Estimated by a model fitted to DFT

* Pm-3m SmRh(100) on Pm-3m ScF3(100): estimated r²SCAN+rVV10 (remark: this method failed a lab check: work of separation) work of separation 1.17 J/m²
* Pm-3m LaZn(110) on Fd-3m MgSc2S4(110): estimated r²SCAN+rVV10 (remark: this method failed a lab check: work of separation) work of separation 1.41 J/m²
* Bi(0001) (R-3m) on top of La2GeI2(0001) (R-3m): estimated r²SCAN+rVV10 (remark: this method failed a lab check: work of separation) work of separation 0.29 J/m²
* NiB(010) (Cmcm) on top of Ru(10-10) (P6_3/mmc): estimated r²SCAN+rVV10 work of separation 4.26 J/m²
* ZrSi2(021) (Cmcm) on top of Bi2Te2Se(0001) (R-3m): estimated r²SCAN+rVV10 (remark: this method failed a lab check: work of separation) work of separation 0.52 J/m²
* Mo3Te4(10-11) (R-3) on top of Nb5Se4(100) (I4/m): estimated r²SCAN+rVV10 work of separation 0.48 J/m²
* Pm-3m MgAg(111) on Fm-3m PrH2(111): estimated r²SCAN+rVV10 work of separation 1.3 J/m²
* Ta(110) on TaB(111) (CrB structure): estimated r²SCAN+rVV10 (remark: this method has passed no lab check, and failed one on pairs that react) work of separation 5.17 J/m²
* Be(0001)–VN(001) interface: estimated r²SCAN+rVV10 (remark: this method has passed no lab check, and failed one on pairs that react) work of separation 1.65 J/m²
* Fm-3m TbTe(100) on Cmc21 WP2(021): estimated r²SCAN+rVV10 work of separation 1.61 J/m²
* SiO2(10-11) (P3_221) on top of NaH(100) (Fm-3m): estimated r²SCAN+rVV10 work of separation 2.06 J/m²
* TiRu(100) (Pm-3m) on top of InSb(100) (F-43m): estimated r²SCAN+rVV10 (remark: this method failed a lab check: work of separation) work of separation 3.21 J/m²
* Na(100) (Im-3m) on top of TaAs(101) (I4_1md): estimated r²SCAN+rVV10 work of separation 1.48 J/m²
* Fm-3m Co2MnSi(211) on Pm-3m ScRh3(100): estimated r²SCAN+rVV10 work of separation 4.3 J/m²
* NiAl(110)–NbO(110) interface: estimated r²SCAN+rVV10 (remark: this method has passed no lab check, and failed one on pairs that react) work of separation 2.75 J/m²
* RuSb2(110) (Pnnm) on top of YScO3(001) (Pnma): estimated r²SCAN+rVV10 work of separation 0.8 J/m²
* SiC2N4(110) (Pn-3m) on top of AlGaAs2(100) (P-4m2) [zincblende (110)]: estimated r²SCAN+rVV10 work of separation 0.9 J/m²
* Im-3m Ta(110) on P63mc CdSe(10-10): estimated r²SCAN+rVV10 (remark: this method failed a lab check: work of separation) work of separation 1.93 J/m²
* Li2PdO2(011) (Immm) on top of C(111) (Fd-3m): estimated r²SCAN+rVV10 work of separation 0.72 J/m²
* Y2C(10-14) (R-3m) on top of Cu2SnTe3(010) (Imm2): estimated r²SCAN+rVV10 work of separation 2 J/m²
* ZnO(10-10) (P6_3mc) on top of Mg2Si(111) (Fm-3m): estimated r²SCAN+rVV10 work of separation 1.66 J/m²
* La(001) on N-ended TaN(10−12) (tungsten carbide structure): estimated r²SCAN+rVV10 (remark: this method has passed no lab check, and failed one on pairs that react) work of separation 3.27 J/m²
* Cmcm Pd3Te2(110) on Pnma Ni3B(010): estimated r²SCAN+rVV10 work of separation 3.07 J/m²
* K(100) (Im-3m) on top of La2Si2O7(011) (P2_1/c): estimated r²SCAN+rVV10 (remark: this method failed a lab check: work of separation) work of separation 0.89 J/m²
* WSi2(001) (I4/mmm) on top of MgSb2O6(001) (P4_2/mnm): estimated r²SCAN+rVV10 (remark: this method failed a lab check: work of separation) work of separation 3.9 J/m²
* Fm-3m Rb2SnCl6(111) on P-3m1 CaZn2P2(0001): estimated r²SCAN+rVV10 work of separation 0.34 J/m²
* P21212 Pd7Se4(110) on Cmc21 SrBi2Ta2O9(110): estimated r²SCAN+rVV10 (remark: this method failed a lab check: work of separation) work of separation 1.1 J/m²
* Nb21S8(110) (I4/m) on top of AuZn(100) (Pm-3m): estimated r²SCAN+rVV10 work of separation 3.7 J/m²
* SrO(100) (Fm-3m) on top of MgSe(100) (Fm-3m): estimated r²SCAN+rVV10 work of separation 0.47 J/m²
* Co2Si(100) (Pnma) on top of BaAg5(10-10) (P6/mmm): estimated r²SCAN+rVV10 work of separation 2.51 J/m²
* CaZrO3(100) (Pnma) on top of Ca3WO6(010) (P2_1/c): estimated r²SCAN+rVV10 work of separation 2.97 J/m²
* MgPd(100) (Pm-3m) on top of BaTiF6(10-10) (R-3m): estimated r²SCAN+rVV10 (remark: this method failed a lab check: work of separation) work of separation 0.79 J/m²